Neural-network predictions (not first-principles results)

Y2GaCu2SiH2 (Cm)
functional: ML-r²SCAN
incompressibility: 100 GPa

Zr4Ag4C2SF5 (#160)
functional: ML-r²SCAN
incompressibility: 102 GPa